Approximate values from a learned model for materials that may not exist (not first-principles results)

ML-r2SCAN+rVV10 with HSE06 band edges gives a Mo(110)/YF3(111) stack an electron barrier of 3.65 eV.